Output of a DFT surrogate for possibly hypothetical materials (not simulated directly):

We ran ML-HSE06 on triclinic MnBa₂SbTeO₈ in P-1, triclinic and found that its high-frequency relative permittivity is 3.75. When Ba3ZrMoO8 in P-1 is calculated with ML-HSE06, the high-frequency relative permittivity is 4.11. When monoclinic Ac₂MnS₄O₁₆ in P2₁/c, monoclinic is calculated with ML-HSE06, the high-frequency relative permittivity is 2.66. We ran ML-r²SCAN on monoclinic Sb₂Te₇Os₈N₇ in P2₁/c, monoclinic and found that its high-frequency relative permittivity is 17.8. When tetragonal La₂O₂Se in I4/mmm, tetragonal is calculated with ML-r2SCAN and HSE06, the high-frequency relative permittivity is 5.28. When hexagonal CdCaO₂ in P-62m, hexagonal is calculated with ML-r²SCAN, the high-frequency relative permittivity is 4.33. We ran ML-r²SCAN on tetragonal Ba₆Ge₄Pd₅O₂₄ in P4₂/m, tetragonal and found that its high-frequency relative permittivity is 5.13. We ran ML-r²SCAN on triclinic Ga₂Sr₃N₄ in P-1, triclinic and found that its high-frequency relative permittivity is 5.70. We ran ML-r²SCAN on trigonal Ta₁₆SrBa₇O₄₈ in P-31m, trigonal and found that its high-frequency relative permittivity is 3.62. When rhombohedral CrNaS₂ in R-3m, rhombohedral is calculated with ML-HSE06, the high-frequency relative permittivity is 6.20. We ran ML-HSEsol on tetragonal Be₂SrAsP in I4mm, tetragonal and found that its high-frequency relative permittivity is 8.6. We ran ML-HSE06 on Ba6In5Cu5S16 in P3 and found that its high-frequency relative permittivity is 5.63. When monoclinic VTiSr₂AsO₉ in P2₁/c, monoclinic is calculated with ML-HSE06, the high-frequency relative permittivity is 3.69. We ran ML-r2SCAN and HSE06 on Fe3IrSe2O4 in I-4 and found that its high-frequency relative permittivity is 7.82. We ran ML-r²SCAN on triclinic InCdHgLiSe₄ in P-1, triclinic and found that its electronic dielectric permittivity εel (r2SCAN meta-GGA) is 6.62. When monoclinic Ca₃Ba₃Li₈Si₄N₁₂ in P2, monoclinic is calculated with ML-r²SCAN, the electronic dielectric permittivity εel (r2SCAN meta-GGA) is 4.99. We ran ML-HSE06, on the structure from r2SCAN+U on monoclinic ZrMnRbF₇ in C2/m, monoclinic and found that its high-frequency relative permittivity is 2.17. We ran ML-HSE06 on orthorhombic NbCa₆O₈ in Cmmm, orthorhombic and found that its high-frequency relative permittivity is 3.51. We ran ML-HSE06 on tetragonal ZrBeN₂ in I4₁/amd, tetragonal and found that its high-frequency relative permittivity is 7.37. We ran ML-r²SCAN on tetragonal Li₈N₂Se in I4₁md, tetragonal and found that its high-frequency relative permittivity is 4.96. We ran ML-r²SCAN on rhombohedral Ga₈Ba₈O₁₉ in R3m, rhombohedral and found that its electronic dielectric permittivity εel (r2SCAN meta-GGA) is 3.64. We ran ML-HSE06 on triclinic Sc₃Mg₂Hf₂YO₁₂ in P1, triclinic and found that its high-frequency relative permittivity is 3.82. We ran ML-HSE06 on monoclinic Li₂O₂ in C2/m, monoclinic and found that its high-frequency relative permittivity is 2.49. We ran ML-r2SCAN and r2SCAN+rVV10 on trigonal AcLi₂KSb₂ in P-3m1, trigonal and found that its high-frequency relative permittivity is 8.6.